These calculated values have been blurred a little, so none is exact

With approximate HSE06, we obtain for Zr substituting for Hf immediately neighbouring a single Sr atom replacing Hf in monoclinic HfO2 (P21/c) a binding energy evaluated at mid-gap of -0.36 eV. With approximate HSE06, we obtain for an In atom occupying a Ga site next to a N_i interstitial in wurtzite GaN (remark: In_Ga–N_i(-1) is lower with its parts further apart) a binding energy for E_F pinned at the conduction band's bottom of -0.39 eV. Calculations on interstitial F atoms, q = +1 in 4H-SiC with approximate HSE06 yield a migration barrier (within the (0 0 1) plane) of 2.43 eV. Calculations on Cl_int, q = +1 in α-Al2O3 with approximate r2SCAN yield an energy barrier for diffusion (excluding formation) (in all three dimensions) of 1.04 eV. With approximate HSE06, we obtain for substitutional F on the O site directly beside a single Sn atom replacing Ga in InGaZnO4 (P2/m) (an ordered alloy) a pair binding energy for a Fermi level at the conduction band's bottom of -0.39 eV. Calculations on La on Zr's site next to Ta on Hf's site in HfZrO4 (Pc) (an ordered alloy) with approximate HSE06 (remark: the host may rearrange around La_Zr–Ta_Hf(+2)) yield a +2/+1 level, VBM-referenced of 0.78 eV. Calculations on Au on Si's site next to a vacancy of Si in c-Si with approximate HSE06 yield a binding energy evaluated at the valence band's top of 2.78 eV. Calculations on an Y_Al substitution in 2H-AlN with approximate HSE06 yield a +1/0 level, VBM-referenced of 0.07 eV. Calculations on Sn on Zn moving with a neighbouring V_Zn [0] in ZnO (P63mc) (wurtzite) with approximate r2SCAN yield an energy barrier for diffusion (excluding formation) (within the (0 0 1) plane) of 0.94 eV. With approximate HSE06, we obtain for substitutional La on the Zr site with an interstitial F atom as its nearest neighbour in monoclinic ZrO2 (P21/c) (remark: F_i can rearrange into a lower defect) a charge-conserving binding energy for La_Zr(-1) + F_i(-1) → La_Zr–F_i(-2) of 0.59 eV.